Co63Ti14Zr9P14 glass
functional: ML-r2SCAN
remark: a learned potential made the glass; the modulus is about 15% above a fully relaxed glass's
E: 155 GPa

68SiO2·20HfO2·12GeO2 glass
functional: ML-r2SCAN+rVV10
remark: a learned potential made the glass
E: 67 GPa

amorphous La64Zr26Ti10 oxide
functional: ML-r2SCAN+rVV10
remark: a learned potential made the glass
E: 94 GPa

amorphous Al73Si16Y11 oxynitride with 47% N
functional: ML-r2SCAN+rVV10
remark: a learned potential made the glass
E: 176 GPa